Surrogate-model predictions

Cmcm ZrSi (111)/P6/mmm HfB2 (10-11) interface / estimated r2SCAN+rVV10 / work of interfacial separation 3.35 J/m2
Fm-3m KBr (100)/I4/mmm BaO2 (001) interface / estimated r2SCAN+rVV10 / work of interfacial separation 0.32 J/m2
P-4m2 InGaSb2(112) [zincblende (110)] on P-3m1 SrMg2N2(0001) / estimated r2SCAN+rVV10 / work of interfacial separation 0.5 J/m2
Fm-3m Co2MnSn (111)/R-3m Al4C3 (0001) interface / estimated r2SCAN+rVV10 (remark: this method failed a lab check: work of separation) / work of interfacial separation 2.39 J/m2
P6_3/mmc ZrNi3 (10-10)/Fm-3m Mg2Si (111) interface / estimated r2SCAN+rVV10 (remark: this method failed a lab check: work of separation) / work of interfacial separation 2.31 J/m2
I-42m Cu2ZnGeSe4(001) on R-3c AlF3(01-12) / estimated r2SCAN+rVV10 / work of interfacial separation 0.21 J/m2
I4/mmm Hf3Te2 (001)/Fm-3m BaSe (100) interface / estimated r2SCAN+rVV10 (remark: this method failed a lab check: work of separation) / work of interfacial separation 0.33 J/m2
Fd-3m YIr2(100) on P63/mmc Ti(0001) / estimated r2SCAN+rVV10 / work of interfacial separation 5.11 J/m2
Fm-3m Ca(110) on Immm K2PtS2(011) / estimated r2SCAN+rVV10 (remark: this method failed a lab check: work of separation) / work of interfacial separation 0.58 J/m2
Pm-3n Nb3Pt (110)/P-4m2 AlInAs2 (112) [zincblende (110)] interface / estimated r2SCAN+rVV10 (remark: this method failed a lab check: work of separation) / work of interfacial separation 2.81 J/m2
Fm-3m AcH2 (111)/Pm-3m LaPb3 (111) interface / estimated r2SCAN+rVV10 / work of interfacial separation 1.31 J/m2
Pnma Nb2C (011)/P4/mmm MnIr (112) interface / estimated r2SCAN+rVV10 / work of interfacial separation 3.46 J/m2
Cmcm SrSn (111)/Cmcm TaB (010) interface / estimated r2SCAN+rVV10 / work of interfacial separation 3.1 J/m2
Ce(111) on Ti2N(110) (anti-rutile structure) / estimated r2SCAN+rVV10 (remark: this method has passed no lab check, and failed one on pairs that react) / work of separation (WoS) 2.89 J/m2
PbWO4 (101) (scheelite structure)–La (111) interface / estimated r2SCAN+rVV10 (remark: this method failed a lab check: a work of adhesion's change between two substrates) / work of separation (WoS) 1.64 J/m2
P4/mmm MnPd (110)/I-42m Ag2BaGeS4 (110) interface / estimated r2SCAN+rVV10 (remark: this method failed a lab check: work of separation) / work of interfacial separation 1.5 J/m2
P2_13 PtAl (100)/Pm-3m YPd3 (111) interface / estimated r2SCAN+rVV10 / work of interfacial separation 3.04 J/m2
KBr (001) (rock salt structure)–CuPd (110) interface / estimated r2SCAN+rVV10 (remark: this method failed a lab check: a work of adhesion's change between two substrates) / work of separation (WoS) 0.58 J/m2
P-42_1m BaS3 (100)/P2/c ZnWO4 (110) interface / estimated r2SCAN+rVV10 / work of interfacial separation 0.96 J/m2
R-3m PtCoO2(0001) on P-3m1 BaMg2Sb2(0001) / estimated r2SCAN+rVV10 (remark: this method failed a lab check: work of separation) / work of interfacial separation 3.26 J/m2
Pbca ZnSb (010)/P4/nmm AgLaOS (102) interface / estimated r2SCAN+rVV10 / work of interfacial separation 0.68 J/m2
Fm-3m ZrC (100)/I4/mmm Y2BiO2 (101) interface / estimated r2SCAN+rVV10 / work of interfacial separation 1.21 J/m2
Im-3m Li (110)/P6/mmm MgB2 (10-10) interface / estimated r2SCAN+rVV10 / work of interfacial separation 2.88 J/m2
P63/mmc Cr2AlC(0001) on P4/mcc NbTe4(100) / estimated r2SCAN+rVV10 / work of interfacial separation 2.09 J/m2